Machine-learning estimates, not calculations

At the ML-r²SCAN+rVV10 level, gallium (010) in contact with ruthenium diboride (110) (remark: this method has passed no lab check, and failed one on pairs that react) shows a work of separation of 2.44 J/m².
According to ML-r²SCAN+rVV10, Im-3m V(110) on Pnma CaSnO3(001) (remark: this method failed a lab check: work of separation) has a work of separation of 4.5 J/m².
According to ML-r²SCAN+rVV10, calcium sulfide (100) covered by lutetium (10-10) (remark: this method failed a lab check: work of separation) has a work of separation of 1.01 J/m².
At the ML-r²SCAN+rVV10 level, lead sulfide (100) covered by silver thioarsenite (11-20) shows a work of separation of 0.53 J/m².
According to ML-r²SCAN+rVV10, dicobalt silicide (001) covered by Hf3Si2 (110) has a work of separation of 4.86 J/m².
According to ML-r²SCAN+rVV10, Ge2ON2 (100) covered by indium fluoride (01-12) has a work of separation of 2.7 J/m².
At the ML-r²SCAN+rVV10 level, MgB9N (0001) covered by cesium oxide (0001) shows a work of separation of 0.37 J/m².
According to ML-r²SCAN+rVV10, Sr4As2O (001) covered by Pm (0001) (remark: this method failed a lab check: work of separation) has a work of separation of 1.02 J/m².
According to ML-r²SCAN+rVV10, lanthanum oxytelluride (103) covered by TiRu (100) (remark: this method failed a lab check: work of separation) has a work of separation of 1.94 J/m².
At the ML-r²SCAN+rVV10 level, silver (100) covered by chrome carbide (100) shows a work of separation of 2.72 J/m².
At the ML-r²SCAN+rVV10 level, P63/mmc Ru(10-11) on Fm-3m HoS(100) shows a work of separation of 2.6 J/m².
At the ML-r²SCAN+rVV10 level, MgCu2 (111) covered by Mn2Au (110) shows a work of separation of 2.91 J/m².
According to ML-r²SCAN+rVV10, VRh3 (100) covered by zirconium dodecaboride (111) has a work of separation of 5.81 J/m².
According to ML-r²SCAN+rVV10, tin (100) in contact with Ti-terminated Ti2AlC (0001) (remark: this method has passed no lab check, and failed one on pairs that react) has a work of separation of 3.4 J/m².
According to ML-r²SCAN+rVV10, V3Ge (110) covered by TmMg (100) has a work of separation of 3.28 J/m².
At the ML-r²SCAN+rVV10 level, strontium metaantimonate (10-11) covered by tantalum diarsenide (20-1) (remark: this method failed a lab check: work of separation) shows a work of separation of 0.98 J/m².
At the ML-r²SCAN+rVV10 level, Ti3AlN (110) covered by V3B2 (100) shows a work of separation of 5.02 J/m².
At the ML-r²SCAN+rVV10 level, Fm-3m PbTe(100) on R-3m Ca2AsI(10-14) shows a work of separation of 0.87 J/m².
At the ML-r²SCAN+rVV10 level, gallium antimonide (110) covered by Cu6Sn5 (001) (remark: this method failed a lab check: work of separation) shows a work of separation of 1.16 J/m².
According to ML-r²SCAN+rVV10, magnesium fluoride (110) covered by osmium diantimonide (010) has a work of separation of 0.35 J/m².
According to ML-r²SCAN+rVV10, I4/mmm SrGa4(103) on C2/m TaSb2(20-1) has a work of separation of 1.32 J/m².
According to ML-r²SCAN+rVV10, Pm-3m CuAu3(110) on I-42d CuInS2(101) (remark: this method failed a lab check: work of separation) has a work of separation of 1.54 J/m².
At the ML-r²SCAN+rVV10 level, R-3m LiPb(10-11) on Cmcm ZrSi(001) shows a work of separation of 1.68 J/m².
At the ML-r²SCAN+rVV10 level, titanium hydride (112) covered by thorium mononitride (111) shows a work of separation of 2.4 J/m².